Machine-learning estimates, not calculations

film of FePd(001) (P4/mmm) on HfTe2(0001) (P-3m1) by ML-predicted r2SCAN+rVV10 -> work of separation 1.39 J/m^2
film of BaAgP(0001) (P63/mmc) on CdTe(111)B (F-43m) by ML-predicted r2SCAN+rVV10 -> work of separation 1.09 J/m^2